the NiOSb2 bilayer was studied in ML-r2SCAN+rVV10 (remark: this method failed a lab check), where its work of separation equals 0.438 J/m2.
Within ML-r2SCAN+rVV10, the Nb2SiTe4 bilayer (remark: this method failed a lab check) is found to have a work of separation of 0.327 J/m2.